Calculated results with some random noise added

Calculations on a pair made of Ti on the Hf site and Si on the Hf site in polar orthorhombic HfO2 [Pca21] with approximate hybrid DFT (HSE06) yield a (+/0) charge transition level above the VBM of 0.65 eV. Calculations on Ge migration by the vacancy mechanism in SiC [F-43m] (3C, on Si's site, paired with a vacancy of Si, charge 0, unpaired electrons: 2) with approximate hybrid DFT (HSE06) yield a migration energy (E_m) for three-dimensional transport of 5.33 eV. Calculations on a pair made of Hf on the Al site and Ge on the Al site in alpha-Al2O3 [R-3c] with approximate hybrid DFT (HSE06) (remark: some electrons of Ge_Al–Hf_Al(-4) may be the host's own; Ge_Al–Hf_Al(-4) may not be converged; the host may rearrange around Ge_Al–Hf_Al(-4); some electrons of Ge_Al(-3) may be the host's own) yield a pairing energy (Ge_Al (q = -3) + Hf_Al (q = -1) ⇌ (Ge_Al-Hf_Al) (q = -4), > 0 is attractive) of 1.18 eV. With approximate hybrid DFT (HSE06), we obtain for a pair made of N on the O site and C on the O site in ordered Hf0.5Zr0.5O2 [Pc] (ordered alloy) (remark: a level of C_O–N_O may be missing) a pairing energy (C_O (q = -2) + N_O (q = -1) ⇌ (C_O-N_O) (q = -3), > 0 is attractive) of -0.28 eV. With approximate hybrid DFT (HSE06), we obtain for a pair made of a Cl interstitial defect and a substitutional Sb atom in diamond cubic Si [Fd-3m] a pairing energy (E_F at the CBM, > 0 is attractive) of 0.27 eV.